{"formula": "Ca₄Bi₆O₁₃", "sg": "Amm2", "xc": "ML-r2SCAN", "ionic permittivity": 22.0}
{"formula": "AgScSe₂", "sg": "Fd3̄m", "xc": "ML-r2SCAN and r2SCAN+rVV10", "ionic permittivity": 13.4}
{"formula": "CaLaMnIO₆", "sg": "Pc", "xc": "ML-r2SCAN+U and HSE06", "ionic permittivity": 14.2}
{"formula": "CaMgSeSO8", "sg": "P2/c", "xc": "ML-r2SCAN", "ionic permittivity": 5.7}
{"formula": "Cs₅ReO₆", "sg": "C2/m", "xc": "ML-r2SCAN", "ionic permittivity": 12.0}
{"formula": "CaMn₂GeO₆", "sg": "R3", "xc": "ML-r2SCAN+U and HSE06", "ionic permittivity": 8.7}
{"formula": "LiNiPO4", "sg": "Pnma", "xc": "ML-r2SCAN+U and HSE06", "ionic permittivity": 4.7}
{"formula": "GdBi₂O₄I", "sg": "P4/mmm", "xc": "ML-r2SCAN", "ionic permittivity": 21.6}
{"formula": "ZnPtCl₆", "sg": "R3̄", "xc": "ML-r2SCAN", "ionic permittivity": 2.09}
{"formula": "tetragonal Sr₂MgTeO₆", "xc": "ML-r2SCAN and HSE06", "ionic permittivity": 10.5}
{"formula": "La₂CdMnO₆", "sg": "R3̄", "xc": "ML-r2SCAN+U and HSE06", "ionic permittivity": 21.0}
{"formula": "SnN₂F₄", "sg": "P2₁", "xc": "ML-r2SCAN and r2SCAN+rVV10", "ionic permittivity": 2.27}
{"formula": "Ac7Mo7O30", "sg": "R-3", "xc": "ML-PBEsol+U", "ionic permittivity": 19.9}
{"formula": "CuVO3Cl", "sg": "P-1", "xc": "ML-r2SCAN and HSE06", "ionic permittivity": 10.3}
{"formula": "SrCaSn₂Bi₄O₁₂", "sg": "R3", "xc": "ML-r2SCAN", "ionic permittivity": 34.8}
{"formula": "V₃Zn₂AsWO₁₅", "sg": "Pmm2", "xc": "ML-r2SCAN", "ionic permittivity": 10.6}
{"formula": "Sr₃SbPF₂", "sg": "C2/m", "xc": "ML-r2SCAN", "ionic permittivity": 8.2}
{"formula": "LiNb₁₃O₃₃", "sg": "C2/m", "xc": "ML-r2SCAN", "ionic permittivity": 29.1}
{"formula": "Ga₂SSbO₈", "sg": "Cmmm", "xc": "ML-r2SCAN+U and HSE06", "ionic permittivity": 13.6}
{"formula": "CdBeS₂", "sg": "Cm", "xc": "ML-r2SCAN", "ionic permittivity": 3.50}
{"formula": "AuBiF₆", "sg": "P1̄", "xc": "ML-r2SCAN+U+rVV10 and HSE06", "ionic permittivity": 8.8}
{"formula": "Na₅Nd₄Ge₄O₁₆F", "sg": "I4̄", "xc": "ML-r2SCAN", "ionic permittivity": 10.1}
{"formula": "Sr2TiCuAuS5", "sg": "C2/m", "xc": "ML-r2SCAN", "ionic permittivity": 25.1}
{"formula": "CdBeO2", "sg": "Pna21", "xc": "ML-r2SCAN", "ionic permittivity": 6.0}
{"formula": "BaMgVSe₄F", "sg": "C2/c", "xc": "ML-r2SCAN", "ionic permittivity": 7.9}
{"formula": "PS", "sg": "P2₁/c", "xc": "ML-r2SCAN and r2SCAN+rVV10", "ionic permittivity": 0.446}
{"formula": "Ba4ScGa3Ag4Se12", "sg": "I4/mmm", "xc": "ML-r2SCAN and r2SCAN+rVV10", "ionic permittivity": 9.5}
{"formula": "Ba₂NdBiTe₆", "sg": "C2/m", "xc": "ML-r2SCAN", "ionic permittivity": 16.5}
{"formula": "NaMg30CdCu3S34", "sg": "P3m1", "xc": "ML-r2SCAN", "ionic permittivity": 4.14}
{"formula": "CsClF₄", "sg": "Immm", "xc": "ML-r2SCAN", "ionic permittivity": 4.38}
{"formula": "Mg28HgCd2ZnO32", "sg": "I4/mmm", "xc": "ML-r2SCAN", "ionic permittivity": 8.7}
{"formula": "Ba3ZnCoO6", "sg": "C2/c", "xc": "ML-r2SCAN+U and HSE06", "ionic permittivity": 11.7}